Values estimated by a neural network (not calculations).

ML-r2SCAN+rVV10 predicts that C8H6Cu2I2N2 [P21/c, #14] has a Debye temperature of 183 K.
ML-r2SCAN gives YTa2V3 [P4/mmm, #123] a Debye temperature of 313 K.
ML-r2SCAN predicts that Mo4AlN5 [P3m1, #156] has a Debye temperature of 751 K.
ML-r2SCAN predicts that Ag8CaBaP4 [R-3m, #166] has a Debye temperature of 226 K.
ML-r2SCAN+rVV10 gives Ce6Si2SnS18 [P1, #1] a Debye temperature of 287 K.
ML-r2SCAN predicts that In7MnTi21B4C7 [P1, #1] has a Debye temperature of 543 K.
ML-r2SCAN predicts that La5In2Ga [I4/mcm] has a Debye temperature of 173 K.
ML-r2SCAN gives Mg8CaS4 [I4/mmm, #139] a Debye temperature of 429 K.
ML-r2SCAN predicts that Lu3C2Sb [P63/mmc, #194] has a Debye temperature of 308 K.
ML-r2SCAN predicts that Sc2Mg12EuLa2Ba [R3m, #160] has a Debye temperature of 286 K.
ML-r2SCAN gives ZrCa2SbSe4 [Aem2, #39] a Debye temperature of 279 K.
ML-r2SCAN predicts that Sc2PtAs [Amm2] has a Debye temperature of 339 K.
ML-r2SCAN gives CaTiN2 [P-1] a Debye temperature of 546 K.
ML-r2SCAN predicts that FeCu4C5 [P4/mmm, #123] has a Debye temperature of 545 K.
ML-r2SCAN predicts that RhInYSe2S2 [F-43m, #216] has a Debye temperature of 227 K.
ML-r2SCAN predicts that Sn8Ti15ZrO48 [C2, #5] has a Debye temperature of 624 K.
ML-r2SCAN predicts that NbCa3F [Cmcm, #63] has a Debye temperature of 300 K.
ML-r2SCAN gives La2O(CN2)2 [C2/c] a Debye temperature of 395 K.
ML-r2SCAN gives Sr2Mg2Si5Ni2Ge4 [R-3, #148] a Debye temperature of 399 K.
ML-r2SCAN predicts that Ni4Co11Fe8Nb7 [Cmcm, #63] has a Debye temperature of 469 K.
ML-r2SCAN predicts that Ag3Cd3Zr7Sb4 [I4/mmm, #139] has a Debye temperature of 268 K.
ML-r2SCAN predicts that La2Pt4AlSi3 [P-4m2] has a Debye temperature of 275 K.
ML-r2SCAN gives Ti5WIr4 [P4/mmm] a Debye temperature of 292 K.
ML-r2SCAN gives NbRh5Ga [P4/mmm] a Debye temperature of 428 K.